This document contains no calculations or measurements, only machine-learned estimates of what each named method would give. Some random noise has been added.

The ML-hybrid DFT (HSE06) functional places the binding energy (positive if they attract) (between neutral defects) for a vacancy–Y defect pair (v_Ge–Y_Ge) in zinc blende SiGe (long-range-ordered alloy) at 3.2 eV.
Evaluating the work of adhesion (energy per area to part the interface into relaxed surfaces, leaving the impurity where the energy is lower) for the W(110)-on-baddeleyite-structured HfO2(-111) interface carrying a sheet density of 9.2e14 S atoms per cm² (remark: this method failed a lab check: a work of adhesion's change between two substrates) with ML-r²SCAN+rVV10 gives 0.5 J/m2.
Next is Au(111) in contact with KCl(001) across an interface containing Cl at an areal density of 6.0 nm^-2 (remark: this method failed a lab check: a work of adhesion's change between two substrates), where ML-r²SCAN+rVV10 puts the work of separation (relaxed, with the impurity staying on whichever surface gives the lower energy) at 0.52 J/m2.
With ML-hybrid DFT (HSE06), the pair binding energy for neutral pair from neutral constituents (isolated defects minus complex) for a zinc–zirconium defect pair (Zn<sub>Ge</sub>–Zr<sub>i</sub>) in zinc blende SiGe (chemically ordered alloy) is 2.2 eV.
The value we adopt for the ML-hybrid DFT (HSE06) binding energy (positive if they attract) (between neutral defects) of the Zn-H pair (Znᵢ–H_As) in B3 AlAs is 2.91 eV.
The ML-DFT (r2SCAN) functional places the interfacial segregation energy for Al on the Ge sublattice where Tl meets Ge(111) (remark: an idealized interface) at -0.1 eV.
Density functional theory with ML-hybrid DFT (HSE06) puts the association energy (neutral defects, isolated defects minus complex) for Bi on As's site next to Mn on Ga's site in zinc-blende GaAs (F-43m) at 0.1 eV.
The ML-DFT (r2SCAN) prediction for the relaxed work of separation of the Fe(110)/Pd-terminated PdCoO2(0001) interface with 5.8e14 atoms/cm² of F (remark: not checked against measurements) is 2.2 J/m2.
